Task: estimate the ML-r2SCAN + SOC result for Ba3Sn4As6 (P2_1/m).
Answer: r2SCAN gap with the coupling 0.6 eV

Q: What does ML-r2SCAN + SOC give for V2Ir2GaSb (I-42d)?
A: The r2SCAN gap with the coupling is 0.3 eV.

Q: What does ML-r2SCAN + SOC give for Rb2YMoO4(PO4) (Ibca)?
A: The r2SCAN gap with the coupling is 4.5 eV.

Task: estimate the ML-r2SCAN + SOC result for RbSb2O4N (P4/mmm).
Answer: r2SCAN gap with the coupling 1.7 eV

Q: What does ML-r2SCAN + SOC give for Ga2P5 (I4/m)?
A: The r2SCAN gap with the coupling is 0.8 eV.

Q: What does ML-r2SCAN + SOC give for YSbTe (Pnma)?
A: The r2SCAN gap with the coupling is 0.1 eV.

Task: estimate the ML-r2SCAN + SOC result for K3YTe3 (C2/m).
Answer: r2SCAN gap with the coupling 2.2 eV

Q: What does ML-r2SCAN + SOC give for Ca2RuH6 (Fm-3m)?
A: The r2SCAN gap with the coupling is 2.7 eV.

Task: estimate the ML-r2SCAN + SOC result for Li3Nd2(BO3)3 (P2_1/c) (remark: 4f levels left out).
Answer: r2SCAN gap with the coupling 5.3 eV

Task: estimate the ML-r2SCAN + SOC result for BiSiTaO6 (P1).
Answer: r2SCAN gap with the coupling 3.2 eV

Q: What does ML-r2SCAN + SOC give for ordered Sn0.25Ge0.75O (R3m)?
A: The r2SCAN gap with the coupling is 2.3 eV.

Q: What does ML-r2SCAN + SOC give for CaHgMn2Br8 (Pmn21)?
A: The r2SCAN gap with the coupling is 1.8 eV.

Task: estimate the ML-r2SCAN + SOC result for GeMoO5 (C2/m).
Answer: r2SCAN gap with the coupling 2.1 eV

Q: What does ML-r2SCAN + SOC give for Li2GaInS4 (I-4)?
A: The r2SCAN gap with the coupling is 3.1 eV.

Task: estimate the ML-r2SCAN + SOC result for LiTaSiO5 (C2/c).
Answer: r2SCAN gap with the coupling 4.2 eV

Q: What does ML-r2SCAN + SOC give for Y4GeCI4 (P6_3)?
A: The r2SCAN gap with the coupling is 0.3 eV.

Task: estimate the ML-r2SCAN + SOC result for NaLaCe2N4 (Cmcm).
Answer: r2SCAN gap with the coupling 1.1 eV

Task: estimate the ML-r2SCAN + SOC result for Cs2TiNb6O18 (P-3m1).
Answer: r2SCAN gap with the coupling 3.0 eV

Q: What does ML-r2SCAN + SOC give for K2InRhO4 (P2/m)?
A: The r2SCAN gap with the coupling is 1.6 eV.

Q: What does ML-r2SCAN + SOC give for Li2ErAlSe4 (I-4) (remark: 4f levels left out)?
A: The r2SCAN gap with the coupling is 3.0 eV.

Task: estimate the ML-r2SCAN + SOC result for C2H4N8O6 (P-1).
Answer: r2SCAN gap with the coupling 3.2 eV

Task: estimate the ML-r2SCAN + SOC result for KNbO(SO4)2 (Pnma).
Answer: r2SCAN gap with the coupling 3.4 eV

Task: estimate the ML-r2SCAN + SOC result for C11H12N4O8Zn2 (P-1).
Answer: r2SCAN gap with the coupling 3.1 eV

Task: estimate the ML-r2SCAN + SOC result for MgZnPd2O6 (P6_3mc).
Answer: r2SCAN gap with the coupling 1.5 eV

Task: estimate the ML-r2SCAN + SOC result for MgSnSO6 (P-31c).
Answer: r2SCAN gap with the coupling 3.3 eV

Q: What does ML-r2SCAN + SOC give for Cs2CrPu3O12 (C2/m)?
A: The r2SCAN gap with the coupling is 0.5 eV.

Q: What does ML-r2SCAN + SOC give for In8Te21Mo8S3 (Pm)?
A: The r2SCAN gap with the coupling is 0.4 eV.

Q: What does ML-r2SCAN + SOC give for Mg3Be2Hg5S10 (P3m1)?
A: The r2SCAN gap with the coupling is 0.9 eV.

Q: What does ML-r2SCAN + SOC give for CeNI (P4/nmm)?
A: The r2SCAN gap with the coupling is 1.1 eV.

Task: estimate the ML-r2SCAN + SOC result for ZnCdGa2Se5 (R3m).
Answer: r2SCAN gap with the coupling 0.3 eV

Q: What does ML-r2SCAN + SOC give for RbKCaBr4 (I4mm)?
A: The r2SCAN gap with the coupling is 4.8 eV.

Q: What does ML-r2SCAN + SOC give for Ba2LaAlTe5 (P4/mbm)?
A: The r2SCAN gap with the coupling is 1.1 eV.